A fitted model's guesses (not first-principles results).

When Ag2MnS4Si (space group I-4, #82) is calculated with ML-r2SCAN, the predicted direct-gap volume deformation potential aV is -1.95 eV.
When Cu2MnGeS4 (space group I-4) is calculated with ML-r2SCAN, the predicted direct-gap volume deformation potential aV is -2.16 eV.
When Gd2O5Si (space group Pnma, #62) is calculated with ML-r2SCAN, the predicted direct-gap volume deformation potential aV is -3.64 eV.
When double perovskite CrO6SbSr2 (space group I4/m, #87) is calculated with ML-r²SCAN+U, the predicted direct-gap volume deformation potential aV is -3.59 eV.
We ran ML-r2SCAN on ScAuOTe (space group P4/nmm) and found that its predicted direct-gap volume deformation potential aV is -2.67 eV.
We ran ML-r2SCAN on CaZnSbF (space group P4/nmm) and found that its predicted direct-gap volume deformation potential aV is -0.88 eV.
When barium cobalt fluoride (BaCoF4) (space group Cc, #9) is calculated with ML-r²SCAN+U, the predicted direct-gap volume deformation potential aV is 1.06 eV.
When cesium cobalt oxide (Cs3CoO3) (space group P2_1/c, #14) is calculated with ML-r²SCAN+U, the predicted direct-gap volume deformation potential aV is -0.60 eV.
We ran ML-r²SCAN+U on radium magnesium vanadium fluoride (RaMgVF6) (space group P-31c, #163) and found that its predicted direct-gap volume deformation potential aV is -1.72 eV.
We ran ML-r2SCAN on BLaO6Zn3 (space group Pm, #6) and found that its predicted direct-gap volume deformation potential aV is -2.04 eV.
When rubidium molybdenum fluoride (RbMoF6) (space group R-3, #148) is calculated with ML-r²SCAN+U, the predicted direct-gap volume deformation potential aV is -0.09 eV.
We ran ML-r2SCAN on LuMgNaO6W (space group Pbcm, #57) and found that its predicted direct-gap volume deformation potential aV is -0.78 eV.
When cadmium beryllium selenide (Cd2BeSe3) (space group Pcca, #54) is calculated with ML-r²SCAN+rVV10, the predicted direct-gap volume deformation potential aV is -2.75 eV.
When strontium lead fluoride (SrPbF6) (space group R-3m, #166) is calculated with ML-r2SCAN, the predicted direct-gap volume deformation potential aV is -1.56 eV.
When SrLaMnWO6 (space group I-4) is calculated with ML-r²SCAN+U, the predicted direct-gap volume deformation potential aV is 2.17 eV.
When strontium hafnium titanium oxide (Sr4Hf3TiO12) (space group Im-3m, #229) is calculated with ML-r²SCAN+rVV10, the predicted direct-gap volume deformation potential aV is -2.32 eV.
When AsBa3N (space group P2_1/c, #14) is calculated with ML-r²SCAN+rVV10, the predicted direct-gap volume deformation potential aV is 0.96 eV.
We ran ML-r²SCAN+rVV10 on C15H9BrCrO3 (space group P-1) and found that its predicted direct-gap volume deformation potential aV is 0.32 eV.
We ran ML-r²SCAN+rVV10 on C17H12Cl2FeO (space group P-1, #2) and found that its predicted direct-gap volume deformation potential aV is -0.06 eV.
We ran ML-r2SCAN on CsGeO4Yb (space group Pnma, #62) and found that its predicted direct-gap volume deformation potential aV is -1.03 eV.
We ran ML-r²SCAN+rVV10 on AuBaSeTe2Y (space group Cmcm, #63) and found that its predicted direct-gap volume deformation potential aV is 1.39 eV.
When C3H6ClV3O4 (space group Cmc2_1, #36) is calculated with ML-r²SCAN+rVV10, the predicted direct-gap volume deformation potential aV is 0.20 eV.
We ran ML-r²SCAN+rVV10 on P3S6Sb (space group P2_1/m, #11) and found that its predicted direct-gap volume deformation potential aV is 0.14 eV.
When calcium europium rhodium oxide (Ca3EuRhO6) (space group I222, #23) is calculated with ML-r2SCAN, the predicted direct-gap volume deformation potential aV is -0.61 eV.
We ran ML-r2SCAN on Ag2CaO8S2Si (space group C2/m, #12) and found that its predicted direct-gap volume deformation potential aV is -1.37 eV.
We ran ML-r2SCAN on Al3As8BCa6 (space group P2_1, #4) and found that its predicted direct-gap volume deformation potential aV is 1.50 eV.
We ran ML-r²SCAN+U on magnesium titanium oxide (Mg2Ti3O8) (space group P6_3mc, #186) and found that its predicted direct-gap volume deformation potential aV is -1.25 eV.
We ran ML-r²SCAN+rVV10 on BaGeP2Se8 (space group P-3) and found that its predicted direct-gap volume deformation potential aV is 0.96 eV.
We ran ML-r2SCAN on SrHgRuO5 (space group P63/m) and found that its predicted direct-gap volume deformation potential aV is 0.48 eV.
When GeSiF6 (space group Fm-3m) is calculated with ML-r2SCAN, the predicted direct-gap volume deformation potential aV is 2.98 eV.
When C4H10AgN2O4 (space group C2/m, #12) is calculated with ML-r²SCAN+rVV10, the predicted direct-gap volume deformation potential aV is 0.63 eV.
We ran ML-r2SCAN on magnesium beryllium tungsten nitride (MgBe2WN4) (space group Pmn2_1, #31) and found that its predicted direct-gap volume deformation potential aV is -0.55 eV.